Ag2Br8Mn3 in R-3m; ML-DFT-HSE06; estimated electronic band gap: 3.7 eV
AgAsCsH8O10Sb in P21212; ML-DFT-HSE06; estimated electronic band gap: 3.8 eV
Ir7P6Zr4 in P21/c; ML-DFT-HSE06; estimated electronic band gap: 0.0 eV
Al2CdS6Se2Sn2 in P21; ML-DFT-HSE06; estimated electronic band gap: 2.6 eV
Ag2Ge2RuS5 in P21; ML-DFT-HSE06; estimated electronic band gap: 1.7 eV
NaSr2Ta3S10 in P21; ML-DFT-HSE06; estimated electronic band gap: 1.6 eV
C12H28N6NiO6 in P-1; ML-DFT-HSE06; estimated electronic band gap: 4.3 eV
GeNa2O6W in P-31c; ML-HSE06+D3; estimated electronic band gap: 4.4 eV
B2BaInMo in Fdd2; ML-DFT-HSE06; estimated electronic band gap: 0.0 eV
SSb5Sc6 in C2/m; ML-DFT-HSE06; estimated electronic band gap: 0.0 eV
GaO8SbZr2 in Immm; ML-DFT-HSE06; estimated electronic band gap: 3.7 eV
AuF48Sn7Th8 in R-3; ML-DFT-HSE06; estimated electronic band gap: 2.5 eV
NaRbS4W in P21/m; ML-DFT-HSE06; estimated electronic band gap: 2.7 eV
BaCu3HgSiTe8Zn2 in P2; ML-DFT-HSE06; estimated electronic band gap: 0.3 eV
Hg2I12PdZr in P3c1; ML-DFT-HSE06; estimated electronic band gap: 1.2 eV
Ca2InO6Ti in P21/c; ML-DFT-HSE06; estimated electronic band gap: 0.0 eV
CaCd3Mg4Te8 in P-31m; ML-DFT-HSE06; estimated electronic band gap: 1.5 eV
Ag3Al5O13SbTi in P-43n; ML-GW (G0W0@HSE06); estimated electronic band gap: 1.8 eV
CdMnTiO4 in Imma; ML-DFT-HSE06; estimated electronic band gap: 2.0 eV
AcAs2CsLi2 in Pmm2; ML-DFT-HSE06; estimated electronic band gap: 1.3 eV
AlDy6GaNi2S14 in P63; ML-DD-RSH-CAM with spin-orbit coupling (remark: 4f levels left out); estimated electronic band gap: 3.0 eV
IrN3Ti4 in P63/mmc; ML-DFT-HSE06; estimated electronic band gap: 0.0 eV
C4H8N2O in P-1; ML-DFT-HSE06; estimated electronic band gap: 5.7 eV
Cl6Cu3F2Pt in C2/m; ML-DFT-HSE06; estimated electronic band gap: 0.1 eV
Ge2Na6S7 in C2/c; ML-HSE06 with spin-orbit coupling; estimated electronic band gap: 3.6 eV
H16PdC8S4N8O2 in P-1; ML-DFT-HSE06; estimated electronic band gap: 3.0 eV
BaY2TiO6 in R3; ML-GW (G0W0@r²SCAN); estimated electronic band gap: 5.6 eV
O6TeW in P21/c; ML-DD-RSH-CAM with spin-orbit coupling; estimated electronic band gap: 4.2 eV
CCaCsFO3 in Pnma; ML-DFT-HSE06; estimated electronic band gap: 6.6 eV
MgH2 in P42/nmc; ML-DFT-HSE06; estimated electronic band gap: 4.5 eV
SrCd15Zn8Se16Po8 in P1; ML-HSEsol; estimated electronic band gap: 1.0 eV
AsGa35Se36 in P3m1; ML-HSE06+D3; estimated electronic band gap: 1.6 eV